Output of a DFT surrogate for materials that may not exist (not simulated directly).

With ML-r2SCAN with HSE06 band edges, we obtain for Sr on Mg's site in MgAl2S4 (Pnma) (in the growth that favours it most) (remark: further charges may be stable) a defect formation enthalpy with the Fermi energy at midgap of 1.2 eV. Calculations on a H interstitial defect in As₂Te₂Se (R3̄m) with an ML model of the study of a defect (r2SCAN+rVV10, against HSE06's band edges) (remark: further charges may be stable) yield a defect formation enthalpy at mid-gap EF under the growth conditions most favourable to the defect of 1.5 eV. Calculations on a Li monovacancy in LiMgAlP₂ (P4̄m2) (under the most favorable growth conditions for the defect) with ML-r2SCAN+rVV10 with HSE06 band edges (remark: further charges may be stable) yield a defect formation enthalpy with the Fermi energy at midgap of 0.8 eV. Calculations on a S-on-Sm antisite in SmScS₃ (Pnma) (under the most favorable growth conditions for the defect) with ML-r2SCAN with HSE06 band edges (remark: further charges may be stable) yield a defect formation enthalpy with the Fermi energy at midgap of 1.6 eV. With ML-r2SCAN with HSE06 band edges, we obtain for a Sc monovacancy in Sc₂Hf₄O₁₁ (Amm2) (under the most favorable growth conditions for the defect) (remark: further charges may be stable) a defect formation enthalpy with the Fermi energy at midgap of 0.5 eV. With ML-r2SCAN with HSE06 band edges, we obtain for La substituting for Ca in Ca₂SiO₄ (P2₁/c) (under the most favorable growth conditions for the defect) (remark: further charges may be stable) a defect formation enthalpy with the Fermi energy at midgap of -0.6 eV. Calculations on Pb substituting for Bi in BiInTeS₂ (P2₁/m) (under the most favorable growth conditions for the defect) with ML-r2SCAN+rVV10 with HSE06 band edges (remark: further charges may be stable) yield a defect formation enthalpy with the Fermi energy at midgap of 0.3 eV. Calculations on interstitial Si in PdSi64 (P-43m) (in the growth that favours it most) with ML-r2SCAN+rVV10 with HSE06 band edges (remark: further charges may be stable) yield a defect formation enthalpy with the Fermi energy at midgap of 2.8 eV. Calculations on C on O's site in LuVO4 (I41/a) (in the growth that favours it most) with ML-r2SCAN with HSE06 band edges (remark: further charges may be stable) yield a defect formation enthalpy with the Fermi energy at midgap of 3.9 eV. With ML-r2SCAN with HSE06 band edges, we obtain for Sn substituting for Bi in sillenite Bi₁₂SiO₂₀ (under the most favorable growth conditions for the defect) (remark: further charges may be stable) a defect formation enthalpy with the Fermi energy at midgap of 1.4 eV. Calculations on O on F's site in Pb2(SeO4)F2 (C2/c) (in the growth that favours it most) with ML-r2SCAN with HSE06 band edges (remark: further charges may be stable) yield a defect formation enthalpy with the Fermi energy at midgap of 0.0 eV. With ML-r2SCAN+rVV10 with HSE06 band edges, we obtain for a Te-on-Cd antisite in Cd₃BeTe₄ (I4̄2m) (under the most favorable growth conditions for the defect) (remark: further charges may be stable) a defect formation enthalpy with the Fermi energy at midgap of 1.4 eV. With ML-r2SCAN with HSE06 band edges, we obtain for Pr substituting for Bi in Ag₃Sn₂Si₃Bi₆ (I4̄3m) (under the most favorable growth conditions for the defect) (remark: further charges may be stable) a defect formation enthalpy with the Fermi energy at midgap of 1.6 eV. Calculations on interstitial Au in MgAu2F8 (P21/c) (in the growth that favours it most) with ML-r2SCAN with HSE06 band edges (remark: further charges may be stable) yield a defect formation enthalpy with the Fermi energy at midgap of 1.9 eV. With ML-r2SCAN with HSE06 band edges, we obtain for W substituting for Sb in BaNbSbO₆ (P3̄1c) (under the most favorable growth conditions for the defect) (remark: further charges may be stable) a defect formation enthalpy with the Fermi energy at midgap of -0.3 eV. With an ML model of the study of a defect (r2SCAN+rVV10, against HSE06's band edges), we obtain for interstitial Mg in CsBaAs (F-43m) (remark: further charges may be stable) a defect formation enthalpy at mid-gap EF under the growth conditions most favourable to the defect of 0.9 eV. With ML-r2SCAN with HSE06 band edges, we obtain for a H interstitial defect in MgZnSeS (R3m) (under the most favorable growth conditions for the defect) (remark: further charges may be stable) a defect formation enthalpy with the Fermi energy at midgap of 2.0 eV. Calculations on Mg substituting for Al in LiAlTe₂ (I4̄2d) (under the most favorable growth conditions for the defect) with ML-r2SCAN+rVV10 with HSE06 band edges (remark: further charges may be stable) yield a defect formation enthalpy with the Fermi energy at midgap of 0.0 eV. Calculations on a Mg monovacancy in MgAl₂C₂ (P3̄m1) (under the most favorable growth conditions for the defect) with ML-r2SCAN with HSE06 band edges (remark: further charges may be stable) yield a defect formation enthalpy with the Fermi energy at midgap of 1.7 eV. Calculations on Er substituting for Y in Y₃Al₅O₁₂ (Ia3̄d) (under the most favorable growth conditions for the defect) with ML-r2SCAN with HSE06 band edges (remark: further charges may be stable) yield a defect formation enthalpy with the Fermi energy at midgap of 0.0 eV. With an ML model of the study of a defect (r2SCAN+rVV10, against HSE06's band edges), we obtain for a H interstitial defect in HfHg₂Se₃ (Cc) (remark: further charges may be stable) a defect formation enthalpy at mid-gap EF under the growth conditions most favourable to the defect of 1.1 eV. With ML-r2SCAN+rVV10 with HSE06 band edges, we obtain for N on S's site in Sn2Se3S (P-1) (in the growth that favours it most) (remark: further charges may be stable) a defect formation enthalpy with the Fermi energy at midgap of 3.2 eV. Calculations on La substituting for Sr in SrGaAlS₄ (P4/nbm) (under the most favorable growth conditions for the defect) with ML-r2SCAN with HSE06 band edges (remark: further charges may be stable) yield a defect formation enthalpy with the Fermi energy at midgap of -0.3 eV. Calculations on a H interstitial defect in NbSe₂Br₂ (P1̄) with an ML model of the study of a defect (r2SCAN+rVV10, against HSE06's band edges) (remark: further charges may be stable) yield a defect formation enthalpy at mid-gap EF under the growth conditions most favourable to the defect of 1.5 eV. With an ML model of the study of a defect (r2SCAN, against HSE06's band edges), we obtain for a Tl interstitial defect in ordered CdSe₀.₇₅S₀.₂₅ (Pmn2₁) (remark: further charges may be stable) a defect formation enthalpy at mid-gap EF under the growth conditions most favourable to the defect of 1.2 eV. Calculations on a Hf monovacancy in LiCuHfSe₃ (Pnma) (under the most favorable growth conditions for the defect) with ML-r2SCAN with HSE06 band edges (remark: further charges may be stable) yield a defect formation enthalpy with the Fermi energy at midgap of 1.4 eV. Calculations on Ca substituting for Ge in Ag₂SnGeS₄ (Pmn2₁) (under the most favorable growth conditions for the defect) with ML-r2SCAN with HSE06 band edges (remark: further charges may be stable) yield a defect formation enthalpy with the Fermi energy at midgap of 1.6 eV. With an ML model of the study of a defect (r2SCAN+rVV10, against HSE06's band edges), we obtain for Te on I's site in Mg2InGaI6 (P21/m) (remark: further charges may be stable) a defect formation enthalpy at mid-gap EF under the growth conditions most favourable to the defect of 0.2 eV. Calculations on a Br interstitial defect in ordered Hf₀.₅Ti₀.₅O₂ (P1̄) with an ML model of the study of a defect (r2SCAN, against HSE06's band edges) (remark: further charges may be stable) yield a defect formation enthalpy at mid-gap EF under the growth conditions most favourable to the defect of 6.3 eV. With ML-r2SCAN with HSE06 band edges, we obtain for Co substituting for Zn in Zn₂Sn₂AsP₃ (C2) (under the most favorable growth conditions for the defect) (remark: further charges may be stable) a defect formation enthalpy with the Fermi energy at midgap of 1.2 eV. Calculations on Sr vacancy in SrV2O6 (C2/m) (in the growth that favours it most) with ML-r2SCAN with HSE06 band edges (remark: further charges may be stable) yield a defect formation enthalpy with the Fermi energy at midgap of 2.5 eV. With ML-r2SCAN+rVV10 with HSE06 band edges, we obtain for Sm on W's site in WMoS4 (P-3m1) (in the growth that favours it most) (remark: further charges may be stable) a defect formation enthalpy with the Fermi energy at midgap of 4.3 eV.